Task: estimate the ML-DFT-HSE06 result for F4 Fr2 Hg1 (space group I4/mmm, no. 139).
Answer: electronic permittivity 2.5

Q: What does ML-DFT-HSE06 give for B1 Ba2 I1 O3 (space group P-3m1, no. 164)?
A: The electronic permittivity is 3.2.

Q: What does ML-r2SCAN and r2SCAN+rVV10 give for Na2LiScCl6 (space group I4/mmm)?
A: The electronic permittivity is 2.9.

Q: What does ML-DFT-r2SCAN give for HfCoSb (space group F-43m)?
A: The electronic permittivity is 16.

Q: What does ML-DFT-HSE06 give for Ga1 La1 O6 Sr1 Ti1 (space group R3, no. 146)?
A: The electronic permittivity is 4.6.

Task: estimate the ML-r2SCAN and r2SCAN+rVV10 result for La2YThCr2S12 (space group P42/nmc).
Answer: electronic permittivity 9

Task: estimate the ML-r2SCAN+U and HSE06 result for Mg3 Mo4 O16 Zn1 (space group Cmcm, no. 63).
Answer: electronic permittivity 3.3

Task: estimate the ML-DFT-r2SCAN result for Cu1 In4 Se8 Tl3 (space group P2_1, no. 4).
Answer: electronic permittivity by r2SCAN 9

Q: What does ML-DFT-r2SCAN give for Ga1 Hf1 N1 Nd2 O7 Rb4 (space group P1, no. 1)?
A: The electronic permittivity by r2SCAN is 3.6.

Task: estimate the ML-DFT-HSE06 result for Cd1 Cs1 F12 Na1 Np2 Ra1 (space group P-31c, no. 163).
Answer: electronic permittivity 2.3

Q: What does ML-DFT-r2SCAN give for Bi2 O15 Sr2 Ta4 (space group P6_322, no. 182)?
A: The electronic permittivity by r2SCAN is 4.7.

Q: What does ML-DFT-HSE06 give for tellurium trioxide (space group Im-3, no. 204)?
A: The electronic permittivity is 4.3.

Q: What does ML-DFT-r2SCAN give for La3 S6 Tl1 (space group R-3, no. 148)?
A: The electronic permittivity by r2SCAN is 6.2.

Q: What does ML-DFT-HSE06 give for Eu2 O6 Sb1 Sc1 (space group Fm-3m, no. 225)?
A: The electronic permittivity is 4.2.

Q: What does ML-DFT-HSE06 give for CaSc2ZrO6 (space group P21/c)?
A: The electronic permittivity is 4.0.

Q: What does ML-DFT-r2SCAN give for Cd1 Ge1 Li2 S2 Te2 (space group C2, no. 5)?
A: The electronic permittivity is 6.0.

Task: estimate the ML-DFT-r2SCAN result for As2 Rb2 Sn1 (space group Ibam, no. 72).
Answer: electronic permittivity by r2SCAN 5.8

Q: What does ML-HSE06, on the structure from r2SCAN+U give for Mn1 O3 Ra1 (space group Pm-3m, no. 221)?
A: The electronic permittivity is 7.2.

Task: estimate the ML-DFT-r2SCAN result for Ba1 Hf1 Pb1 S6 Ti1 (space group P2_1/m, no. 11).
Answer: electronic permittivity by r2SCAN 9

Q: What does ML-DFT-HSE06 give for Ba1 F14 Hf1 Li2 Np2 (space group Cm, no. 8)?
A: The electronic permittivity is 2.4.

Task: estimate the ML-DFT-HSE06 result for H1 Li1 O5 P1 Sc1 (space group P-1, no. 2).
Answer: electronic permittivity 2.8

Q: What does ML-HSE06, on the structure from r2SCAN give for Al1 B3 Gd3 O12 Sc1 (space group Cmc2_1, no. 36)?
A: The electronic permittivity is 3.6.

Q: What does ML-DFT-HSE06 give for Al2 O5 Zr1 (space group Pnnm, no. 58)?
A: The electronic permittivity is 3.2.

Q: What does ML-r2SCANh give for Al3 B1 In1 Na3 O14 V2 (space group P2_1/c, no. 14)?
A: The electronic permittivity is 2.7.